Surrogate-model predictions

4H-SiC, defect pair of Ge at the C position and Pt at the Si position (Ge_{C}–Pt_{Si}); ML-hybrid DFT (HSE06) (remark: shallow levels aren't counted); transition level above valence band (0/-1) 1.58 eV
α-quartz SiO2, defect pair of As at the Si position and an interstitial K atom (As_{Si}–K_{i}); ML-predicted hybrid DFT (HSE06) (remark: shallow levels aren't counted); transition level above valence band (+2/+1) 2.9 eV
tetragonal SrTiO3 [I4/mcm], defect pair of Cu at the Ti position and Hf at the Sr position (Cu_{Ti}–Hf_{Sr}); estimated hybrid DFT (HSE06) (remark: shallow levels aren't counted); transition level above valence band (0/-1) 1.76 eV
monoclinic ZrO2 [P21/c], interstitial Cu next to interstitial vanadium (V, which isn't a vacancy); ML-hybrid DFT (HSE06) (remark: shallow levels aren't counted); transition level above valence band (+3/+2) 2.94 eV
Si2N2O [Cmc21], C on N's site next to Mg on Si's site; estimated hybrid DFT (HSE06) (remark: shallow levels aren't counted); transition level above valence band (-1/-2) 2.79 eV
ferroelectric orthorhombic HfO2, defect pair of Li at the Hf position and Nb at the Hf position (Li_{Hf}–Nb_{Hf}); ML-estimated hybrid DFT (HSE06) (remark: shallow levels aren't counted); transition level above valence band (-3/-4) 5.08 eV
wurtzite GaN [P63mc], Re on Ga's site next to Ti on Ga's site; ML-estimated hybrid DFT (HSE06) (remark: shallow levels aren't counted); transition level above valence band (0/-1) 3.03 eV
monoclinic ordered Hf0.5Zr0.5O2 [Pc], defect pair of K at the Zr position and an O-site vacancy (K_{Zr}–V_{O}), chemically ordered alloy; estimated hybrid DFT (HSE06) (remark: shallow levels aren't counted); transition level above valence band (-3/-5) 5.51 eV
rutile TiO2, defect pair of an interstitial H atom and an interstitial Mn atom (H_{i}–Mn_{i}); ML-predicted hybrid DFT (HSE06) (remark: shallow levels aren't counted); transition level above valence band (+2/+1) 2.83 eV
molybdenite (MoS2) [P6_3/mmc], defect pair of Mg at the Mo position and N at the S position (Mg_{Mo}–N_{S}); ML-predicted hybrid DFT (HSE06) (remark: shallow levels aren't counted); transition level above valence band (0/-1) 0.17 eV
β-Si3N4, defect pair of Ga at the Si position and Hf at the Si position (Ga_{Si}–Hf_{Si}); ML-predicted hybrid DFT (HSE06) (remark: shallow levels aren't counted); transition level above valence band (0/-1) 0.64 eV
α-Ge, defect pair of substitutional N and substitutional Zr (N_{Ge}–Zr_{Ge}); ML-estimated hybrid DFT (HSE06) (remark: shallow levels aren't counted); transition level above valence band (+1/0) 0.22 eV
2H-WS2 [P6_3/mmc], defect pair of Na at the W position and an interstitial H atom (Na_{W}–H_{i}); ML-hybrid DFT (HSE06) (remark: shallow levels aren't counted); transition level above valence band (0/-1) 0.3 eV
monoclinic InGaZnO4 [P2/m], defect pair of Fe at the Ga position and Mg at the Ga position (Fe_{Ga}–Mg_{Ga}), chemically ordered alloy; estimated hybrid DFT (HSE06) (remark: shallow levels aren't counted); transition level above valence band (0/-1) 0.83 eV
α-Al2O3 [R-3c], Ca on Al's site next to F on O's site; ML-hybrid DFT (HSE06) (remark: shallow levels aren't counted); transition level above valence band (0/-2) 7.73 eV
zinc-blende GaAs [F-43m], Ca on Ga's site next to a vacancy of Ga; ML-predicted hybrid DFT (HSE06) (remark: shallow levels aren't counted); transition level above valence band (0/-1) 0.42 eV